Approximate values from a learned model for materials that may not exist (not simulated directly).

Q: What does ML-r²SCAN+rVV10 give for SiNb₄Te₈ (R3̄m)?
A: The net magnetization is 0.00 μB/atom.

Q: What does ML-r2SCAN give for Ac4Th3Sr4 (I4/mmm)?
A: The net magnetization is 0.00 μB/atom.